| Formula | Symmetry | System | Theory | Remark | Result |
|---|---|---|---|---|---|
| a-Ge₂₅Ta₅.₃Bi₂.₆O₆₇.₁ | - | - | ML-r²SCAN+rVV10 | a learned potential made the glass | density 4.76 g cm⁻³ |
| a-Hf₁₂.₃Ga₁₀.₈Zn₁₀Si₅.₄O₆₁.₅ | - | - | ML-r²SCAN+rVV10 | a learned potential made the glass | elastic modulus 109 GPa |
| Ni3B on GaAs(110) | - | - | ML-r²SCAN with HSE06 band edges | this method failed a lab check | n-type Schottky barrier 0.58 eV |
| Tl₂GeSe₂S | Imm2 | - | ML-r²SCAN+rVV10 | - | predicted band gap 1.17 eV |
| In(101) on LaScO3(001) (orthorhombic perovskite structure) | - | - | ML-r²SCAN+rVV10 with HSE06 band edges | - | n-type Schottky barrier 2.22 eV |
| Pd₄AgAu₄ | I4/mmm | (109) face | ML-DFT-r2SCAN | - | E_ads(O) from r2SCAN 1.81 eV |
| YP₅ | P2₁/m | Se_{P} center | ML-DFT-HSE06 | further charges may be stable | (+/0) level relative to the valence band maximum 0.65 eV |
| tetragonal Bi₂O₂Se(103)/monoclinic Sb₂AsS₂(201̄) stack | - | - | ML-r²SCAN+rVV10 | this method failed a lab check | work of separation 0.49 J/m² |
| hexagonal PdTe(101̄0)/cubic TiN(100) stack | - | - | ML-r²SCAN+rVV10 | this method failed a lab check | work of separation 0.98 J/m² |
| Li₂Mg₆Al₉Cu₂Ru | Fm3̄m | (100) face | ML-DFT-r2SCAN | - | E_ads(H) from r2SCAN -0.43 eV |
| Ca₆TiO₈ | Fm3̄m | Ti_{Ca} center | ML-r²SCAN with HSE06 band edges | further charges may be stable | acceptor ionization energy (0/-) 4.74 eV |
| ZrNbAs | P4/nmm | (100) face | ML-r²SCAN+rVV10 | - | vacuum work function 3.82 eV |
| FeCoB metallic glass (atomic ratio Fe:Co:B = 50:29:21) | - | - | ML-DFT-r2SCAN | a learned potential made the glass; the modulus is about 15% above a fully relaxed glass's | elastic modulus 180 GPa |
| interface of Al₀.₃₁₂₅Ga₀.₆₈₇₅As₀.₆₈₇₅P₀.₃₁₂₅ with AlP₀.₇₅As₀.₂₅, coherently strained to (001)-oriented InAs | - | - | ML-HSE06 + spin-orbit coupling | this method failed a lab check | conduction band offset (AlAs₀.₂₅P₀.₇₅ relative to Al₀.₃₁₂₅Ga₀.₆₈₇₅As₀.₆₈₇₅P₀.₃₁₂₅) -0.10 eV |
| NiPtSi | Pnma | (001) face | ML-DFT-r2SCAN | - | E_ads(F) from r2SCAN -1.04 eV |
| LiZn₂I₅ | P2₁/m | - | ML-DFT-HSE06 | - | predicted band gap 3.81 eV |